# Values estimated by a neural network (not simulated directly)

## silver copper phosphide Ag₂CuP (space group P6₃/mmc), (101̄1) surface
ML-RPBE results
adsorption energy of N by RPBE: 1.54 eV